Predictions of a model fitted to DFT for materials that may not exist (not simulated directly):

| Compound | Case | Functional | Remark | (0/+1) CTL above the VBM [eV] |
|---|---|---|---|---|
| β-tellurium(VI) oxide | Sb atom occupying a Te lattice site | ML-r2SCAN with HSE06 band edges | further charges may be stable | 0.62 |